Predictions of a model fitted to DFT for possibly hypothetical materials

Formula; Symmetry; Method; Result
CoNi3Ge2; P6/mmm; ML-r2SCAN; lowest plasma frequency 2.13 eV
Rh4Pt8Ca; I4/mmm; ML-r2SCAN; interband ε2 (0.75 eV) 95